ML-r2SCAN + spin-orbit coupling predicts that triclinic C<sub>10</sub>H<sub>16</sub>CaN<sub>2</sub>O<sub>4</sub>S<sub>4</sub> (space group #2) has a magnitude of the conduction-band spin splitting of 0.0 meV.
ML-r2SCAN + spin-orbit coupling gives monoclinic NH<sub>4</sub>(HCl)<sub>7</sub>Cl (space group #14) a magnitude of the conduction-band spin splitting of 0.0 meV.
ML-r2SCAN + spin-orbit coupling gives rhombohedral Ba<sub>2</sub>ScF<sub>7</sub> (space group #160) a magnitude of the conduction-band spin splitting of 0.9 meV.
ML-r2SCAN + spin-orbit coupling predicts that orthorhombic Ag<sub>4</sub>SiS<sub>4</sub> (space group #62) has a magnitude of the conduction-band spin splitting of 0.0 meV.
ML-r2SCAN + spin-orbit coupling gives AcPSe2S2 (space group P-1) a magnitude of the conduction-band spin splitting of 0.0 meV.
ML-r2SCAN + spin-orbit coupling predicts that orthorhombic BaPdSe<sub>2</sub> (space group #63) has a magnitude of the conduction-band spin splitting of 0.0 meV.
ML-r2SCAN + spin-orbit coupling gives Sn20H28N2O10 (space group P-1) a magnitude of the conduction-band spin splitting of 0.0 meV.
ML-r2SCAN + spin-orbit coupling predicts that trigonal Tl<sub>5</sub>PuO<sub>6</sub> (space group #164) has a magnitude of the conduction-band spin splitting of 0.0 meV.
ML-r2SCAN + spin-orbit coupling predicts that tetragonal Gd<sub>2</sub>Zr<sub>2</sub>O<sub>5</sub>Se<sub>2</sub> (space group #139) has a magnitude of the conduction-band spin splitting of 0.0 meV.
ML-r2SCAN + spin-orbit coupling predicts that LaAcO2(O2) (space group C2/m) has a magnitude of the conduction-band spin splitting of 0.0 meV.
ML-r2SCAN + spin-orbit coupling predicts that BaTiN2 (space group #14) has a magnitude of the conduction-band spin splitting of 0.0 meV.
ML-r2SCAN + spin-orbit coupling gives orthorhombic In<sub>5</sub>P<sub>3</sub>S<sub>3</sub> (space group #25) a magnitude of the conduction-band spin splitting of 0.0 meV.
ML-r2SCAN + spin-orbit coupling predicts that triclinic Sb<sub>18</sub>H<sub>16</sub>Cl<sub>2</sub>N<sub>4</sub>Pd (space group #2) has a magnitude of the conduction-band spin splitting of 0.0 meV.
ML-r2SCAN + spin-orbit coupling gives orthorhombic CaZnZrO<sub>4</sub> (space group #74) a magnitude of the conduction-band spin splitting of 0.0 meV.
ML-r2SCAN + spin-orbit coupling gives C12H8Ag2NiN8 (space group C2/c) a magnitude of the conduction-band spin splitting of 0.0 meV.
ML-r2SCAN + spin-orbit coupling gives LaCrO4F (space group #35) a magnitude of the conduction-band spin splitting of 0.0 meV.